# Output of a DFT surrogate for materials that may not exist

crystal & space group & system & functional & remark & result \\
\hline
(Nb,Gd)O$_{x}$-inserted amorphous SiO$_{2}$/HfO$_{2}$ (inserted cations: 75% Nb, 25% Gd) & - & - & ML-r2SCAN & a learned potential made the glass; this method failed a lab check; the HfO2 is largely crystalline & threshold voltage shift ΔV$_{th}$ -0.186 V \\
KTe$_{2}$Cl$_{5}$(110) slab & P$\bar{1}$ & - & ML-r2SCAN+rVV10 & - & surface energy γ 0.17 J/m² \\
K$_{2}$Rb$_{14}$Fe$_{7}$CoSe$_{20}$ & P$\bar{1}$ & - & ML-HSE06 & - & electronic part of the relative permittivity (ε$_{el}$) 4.35 \\
Zr3CSi2 & Immm & neutral Si vacancy, Si-rich & ML-r2SCAN & - & E$_{f}$ 2.22 eV \\
In$_{3}$AsP$_{2}$ & Cc & - & ML-r2SCAN and r2SCAN+rVV10 & - & electronic part of the relative permittivity (ε$_{el}$) 10.5 \\
amorphous Pr$_{0.5}$Si$_{0.5}$O$_{1.07}$N$_{0.46}$ on GaAs & - & - & ML-r2SCAN with hybrid band edges & a learned potential made the glass; this method failed a lab check; 4f levels left out & electron injection barrier 2.10 eV \\
Ge$_{7}$Se$_{70}$Sn$_{23}$ glass & - & - & ML-r2SCAN+rVV10 & a learned potential made the glass & formation energy -0.21 eV atom⁻¹ \\
CrFe$_{2}$C$_{3}$(131) slab & C2/m & - & ML-r2SCAN & - & surface energy γ 1.54 J/m² \\
P-62m Pd2Ge(10-11) on Pnma PdSi(111) & - & - & ML-r2SCAN+rVV10 & this method failed a lab check & ideal work of separation 2.98 J/m² \\
Sr4P6N12Se & I-43m & - & ML-r2SCAN & without LO-TO splitting & top zone-centre optical mode 1226 cm⁻¹ \\
ZrRu$_{2}$/GaN(000$\bar{1}$) & - & - & ML-r2SCAN with HSE06 band edges & this method failed a lab check & Schottky barrier height for electrons 0.57 eV \\
SiGe (Ge fraction 0.5)/Zn$_{0.375}$Cd$_{0.0625}$Mg$_{0.5625}$S$_{0.75}$Se$_{0.125}$Te$_{0.125}$ heterojunction on Ge(110) & - & - & ML-HSE06 + SOC & this method failed a lab check & E$_{v}$(first layer) - E$_{v}$(second layer) 1.69 eV \\
GeO$_{x}$N$_{y}$ glass (N/(N+O) = 0.35) & - & - & an ML model of a learned potential & - & mass density 3.84 g/cc \\
Rh$_3$NdLa$_2$O$_9$ & P6$_3$cm, #185 & - & ML-r2SCAN & - & electronic part of the relative permittivity (ε$_{el}$) 6.91 \\
(Sn,Zr)O$_{x}$-inserted amorphous SiO$_{2}$/HfO$_{2}$ (inserted cations: 75% Sn, 25% Zr) & - & - & ML-r2SCAN & a learned potential made the glass; this method failed a lab check; the HfO2 is largely crystalline & threshold voltage shift ΔV$_{th}$ -0.057 V \\
Ca$_{2}$PdMg$_{2}$(001) slab & Immm & - & ML-r2SCAN & - & workfunction 2.58 eV \\